Please note that all values here are machine-learned estimates of the indicated method's results, not actual calculations or measurements. Some random noise has been added.

For the interstitial-to-cluster binding energy for a single Zn3V defect in Si with the Hf_i defect attached (remark: all defects neutral), the ML-estimated HSE06 value is 2.21 eV.
Method: ML-estimated r2SCAN; property: segregation energy; structure: interstitial Zr at the interface of PtGe on Si(001) (remark: an idealized interface); value: -2.58 eV.
Next is wurtzite BeO with Ti substituting for Be sitting right next to an extra Ag atom between lattice sites (remark: all defects neutral), where ML-estimated HSE06 puts the binding energy at about 0.8 eV.
The value we adopt for the ML-estimated HSE06 binding energy (cost of moving the two defects far apart, all species neutral) of the La monovacancy paired with one Br atom in place of a host O atom at nearest-neighbour distance in La2O3 is 4.42 eV.
Density functional theory with ML-estimated r2SCAN+rVV10 puts the film-substrate work of separation (including relaxation, with the impurity remaining on the surface where it is more stable) for the Be(0001)/fluorite-type NiSi2(110) junction incorporating 9.8 atoms of F per square nanometre (remark: this method has passed no lab check, and failed one on pairs that react) at 1.13 J/m2.
For the neutral-state binding energy of Co on the Ge sublattice and the Pt_Si substitutional defect side by side in SiGe (F-43m), ML-estimated HSE06 yields 0.6 eV.
Q: What is the ML-estimated r2SCAN work of separation (relaxed, with the impurity staying on whichever surface gives the lower energy) for the interface between Au(111) and TiO2-ended cubic perovskite-type SrTiO3(001) containing Al at 6.6 atoms per nm² (remark: not checked against measurements)? A: 1.5 J/m2.
Next is the first-neighbour pair formed by a single In atom replacing Al and the Ti interstitial in zinc-blende AlAs (remark: all defects neutral), where ML-estimated HSE06 puts the defect-defect binding energy at 0.5 eV.
[ML-estimated r2SCAN+rVV10] The work of separation for RuAl(110) on CrB-type TaB(111) with H at a dose of 6.9e14 cm^-2 between them (remark: this method has passed no lab check, and failed one on pairs that react) is 3.3 J/m2.
Here the dopant segregation energy for F at an interstitial site placed at the C49-TiSi2 (C49)-on-Ge(110) interface (remark: an idealized interface) is given by ML-estimated r2SCAN as about -2.3 eV.
If ML-estimated r2SCAN is used for the Ti interstitial at the interface between HfGe2 and Si(110) (remark: an idealized interface), the resulting segregation energy (best interface site versus semiconductor bulk, negative values favour pile-up) is about -1.43 eV.
Evaluating the pair binding energy (energy of the isolated neutral defects minus that of the neutral pair) for the 1NN complex of Li occupying one Ge site with one Mn atom in place of a host Ge atom in SiGe (F-43m) with ML-estimated HSE06 gives 1.10 eV.
We report the ML-estimated HSE06 pair binding energy (energy of the isolated neutral defects minus that of the neutral pair) for Mn at an interstitial site directly beside the W_Si substitutional defect in silicon as 1.9 eV.
Within ML-estimated r2SCAN, the interface segregation energy for the Ta interstitial placed at the PtSi-on-SiGe(110) interface (remark: an idealized interface) comes to about -2.49 eV.
The ML-estimated HSE06 association energy (energy released on pairing, with all species neutral) for rutile TiO2 with the In_Ti substitutional defect sitting right next to a single Pd interstitial is about 3.02 eV.
At the ML-estimated r2SCAN level, the relaxed separation energy per unit area for Pt(001) on HfSiO4(100) (zircon structure) with C at 9.4 atoms per nm² trapped beneath the film (remark: not checked against measurements) is 0.5 J/m2.
According to ML-estimated HSE06, the neutral binding energy (referenced to the two isolated neutral defects, positive if pairing is favoured) for W at a site normally held by Si with one H atom in an interstitial position as its nearest neighbour in HfSiO4 (I41/amd) equals 4.6 eV.
Modelling one Au atom adsorbed on the sheet and the Te_S substitutional defect on neighbouring sites in monolayer WS2 with ML-estimated HSE06, one finds that the binding energy (separated minus paired, all defects neutral) is 0.26 eV.
